Machine-learning estimates, not calculations

Q: What does ML-predicted HSE06 give for a complex of tellurium on the oxygen site and a V_O vacancy in monoclinic HfO2 (remark: shallow levels aren't counted)?
A: The position of the +2/+1 level above the VBM is 4.14 eV.

Task: estimate the ML-predicted HSE06 result for one As atom in place of a host Si atom with a single N atom replacing Si as its nearest neighbour in 4H-SiC (remark: shallow levels aren't counted).
Answer: location of ε(+2/+1) above the valence band edge 1.39 eV